Estimates from a network trained on simulations for possibly hypothetical materials (not first-principles results).

Crystal; Space group; Functional; Modulus of elasticity in shear [GPa]
AgGaSnTe₄; I-4, tetragonal; ML-r²SCAN+rVV10; 16.2
Na4Au3Ga; I4/mcm; ML-r²SCAN; 14.4
GeI₂; P6₃/mmc, hexagonal; ML-r²SCAN; 7.0
ordered Al₀.₇₅Ga₀.₂₅AsSe₄; I4/mmm, tetragonal; ML-r²SCAN+rVV10; 11.6
Ca₈PdPt₂; Cm, monoclinic; ML-r²SCAN; 13.7
Fe₅GaSi₂; R-3m, rhombohedral; ML-r²SCAN; 94
La₆RhZn; I4/mmm, tetragonal; ML-r²SCAN; 17.8
BaYGaCoIr₄; Cmmm, orthorhombic; ML-r²SCAN; 54